Estimates, from a fitted model

Columns: ML-estimated formation energy [eV per atom]; ML-estimated isotropic shear modulus [GPa]; ML-estimated hardness H [gigapascals]; ML-estimated Debye temperature Θ_D [K]; ML-estimated room-temperature thermal conductivity [W/m·K]
Ga2GeO5 (Pnnm) is -2.16 64 8.7 528 4.87
Cr2Te3O12 is -1.47 82 10.1 494 9.8
SrCe0.8Y0.2O2.975 is -3.53 56 6.9 410 2.88
CsCaBr4 is -1.98 5.6 0.58 125 0.63
NaLa3Br9Cl is -2.33 12.2 0.86 174 0.58
LiTlTe2 is -0.52 9.1 0.77 136 0.93
Lu6Ni16Ge7 (Fm-3m) is -0.64 61 5.6 316 8.5
AgSe2 is -0.08 15.7 1.24 186 5.9
CsNiCl4 is -1.35 6.3 1.11 149 0.86
LaNi4Se is -0.55 48.8 4.43 314 13.2
GdLuO3 is -3.84 80 7.8 394 2.45
Ag3Si is 0.04 34.7 3.73 251 48.1
ScFe is -0.16 43.4 2.98 391 21.6
BaZn3O4 is -2.09 43.5 5.5 370 2.95
Mg(GaH4)2 is 0.00 7.6 1.62 273 4.43
Fe2Pd is -0.07 60 3.07 347 63
LuGaO3 is -3.11 84 13.1 462 9.9
Ta5B3 is -0.67 197 27.4 484 68
CeMg2 is -0.12 19.3 1.81 244 12.1
In2Ir2O7 is -1.33 80 12.7 403 7.6
Na0.5Cu0.03Co0.97O2 is -1.40 38.8 6.2 400 5.7
K6Al4S9 is -1.55 11.3 1.25 257 1.51
Cl6ErK2Na (Fm-3m) is -2.42 10.9 0.60 218 1.12
GeBi4Se7 is -0.32 21.7 1.10 176 0.77